Surrogate-model predictions

[ML-r2SCAN+rVV10] cubic RbHgF3(100)/tetragonal BaHI(001) interface: work of separation = 0.83 J/m²
[ML-r2SCAN+rVV10] Cmcm SrSn(010) on Pm-3m ScF3(110) (remark: this method failed a lab check: work of separation): work of separation = 0.62 J/m²
[ML-r2SCAN+rVV10] Pmn21 TaIrTe4(001) on Fm-3m CoSi2(111): work of separation = 0.6 J/m²
[ML-r2SCAN+rVV10] antifluorite Ir2P(110)/rhombohedral BiAlO3(11-20) interface (remark: this method failed a lab check: work of separation): work of separation = 1.76 J/m²
[ML-r2SCAN+rVV10] P6/mmm La10Si8O3(10-10) on P63/mmc Ti3Al(10-10): work of separation = 2.82 J/m²
[ML-r2SCAN+rVV10] M'-GdTaO4(001)/perovskite NdScO3(100) interface: work of separation = 2.07 J/m²
[ML-r2SCAN+rVV10] tetragonal Fe2B(001)/antiperovskite K3AuO(110) interface (remark: this method failed a lab check: work of separation): work of separation = 0.44 J/m²
[ML-r2SCAN+rVV10] Cr(110) on LaGaO3(100) (orthorhombic perovskite structure) (remark: this method failed a lab check: a work of adhesion's change between two substrates): work of separation = 2.47 J/m²
[ML-r2SCAN+rVV10] trigonal BaSb2O6(11-20)/rhombohedral Ge4As2Te7(0001) interface: work of separation = 0.33 J/m²
[ML-r2SCAN+rVV10] La(111)/TiO2(001) (anatase type) (remark: this method failed a lab check: a work of adhesion's change between two substrates): work of separation = 2.14 J/m²
[ML-r2SCAN+rVV10] fcc Al(110)/tetragonal SrHCl(001) interface (remark: this method failed a lab check: work of separation): work of separation = 0.26 J/m²
[ML-r2SCAN+rVV10] orthorhombic Pt2Ge3(201)/L12 Ni3Si(100) interface: work of separation = 3.95 J/m²
[ML-r2SCAN+rVV10] bcc Na(110)/hexagonal Hf(0001) interface: work of separation = 1.33 J/m²
[ML-r2SCAN+rVV10] cubic LuS(100)/hexagonal Re(10-10) interface: work of separation = 2.54 J/m²
[ML-r2SCAN+rVV10] rhombohedral LaCuO3(01-12)/orthorhombic LaRh(010) interface: work of separation = 4.98 J/m²
[ML-r2SCAN+rVV10] Zr(0001)/C40-structured VSi2(0001) (remark: this method has passed no lab check, and failed one on pairs that react): work of separation = 4.04 J/m²
[ML-r2SCAN+rVV10] tetragonal MoSi2(001)/B20 PdGa(100) interface: work of separation = 2.57 J/m²
[ML-r2SCAN+rVV10] MAX-phase Ti2AlN(0001)/tetragonal Ta2Si(211) interface: work of separation = 4.97 J/m²
[ML-r2SCAN+rVV10] cubic ZnS(110)/cubic ErAuSn(110) interface: work of separation = 1.23 J/m²
[ML-r2SCAN+rVV10] P-6m2 MoC(11-20) on Pnma TlAgTe(001) (remark: this method failed a lab check: work of separation): work of separation = 1.66 J/m²
[ML-r2SCAN+rVV10] hexagonal PtSb(10-10)/orthorhombic LaScO3(001) interface (remark: this method failed a lab check: work of separation): work of separation = 0.78 J/m²
[ML-r2SCAN+rVV10] chalcopyrite ZnSnSb2(110)/orthorhombic Rb2ZnCl4(010) interface: work of separation = 0.32 J/m²
[ML-r2SCAN+rVV10] pyrochlore Bi2Ir2O7(100)/cubic C(110) interface (remark: this method failed a lab check: work of separation): work of separation = 1.94 J/m²
[ML-r2SCAN+rVV10] Fm-3m ScS(100) on Fd-3m YIr2(100): work of separation = 2.36 J/m²